| Compound | Symmetry | Case | Method | Remark | ε(+1/0) − Ev [eV] |
|---|---|---|---|---|---|
| ordered ZnSe0.5S0.5 | P3m1, no. 156 | Al_Zn defect | ML-r2SCAN with HSE06 band edges | further charges may be stable | 2.62 |
| magnesium selenide (MgSe) | Fm-3m, no. 225 | vanadium dopant on a magnesium site | ML-HSE | further charges may be stable | 0.74 |
| ordered In1.5Ga0.5O3 | R-3, no. 148 | H_i defect | ML-HSE | further charges may be stable | 2.96 |
| ordered Al0.25Ga0.75N | P-43m, no. 215 | Fe_Ga defect | ML-r2SCAN with HSE06 band edges | further charges may be stable | 0.59 |
| calcium hafnate (CaHfO3) | R3c, no. 161 | Nb_Hf defect | ML-r2SCAN with HSE06 band edges | further charges may be stable | 4.37 |
| AgGaSiS4 | I-4, no. 82 | Co_Ga defect | ML-DD-RSH-CAM | further charges may be stable | 0.07 |
| YNbO4 | I41/a | Y on Nb's site | ML-HSE | further charges may be stable | 0.96 |
| Ca2HgZnS4 | I-4 | Ca vacancy | ML-r2SCAN with HSE06 band edges | further charges may be stable | 0.84 |
| BaP10 | Cmc21 | Ge on P's site | ML-r2SCAN with HSE06 band edges | further charges may be stable | 0.57 |
| BaMoTeO5F2 | P2_1/c, no. 14 | H_i defect | ML-r2SCAN with HSE06 band edges | further charges may be stable | 2.87 |
| CsPbAs | R3m | Ba on Cs's site | ML-HSE | further charges may be stable | 0.80 |
| ordered Cd0.5Zn0.5O | Pna2_1, no. 33 | F_O defect | ML-r2SCAN with HSE06 band edges | further charges may be stable | 1.58 |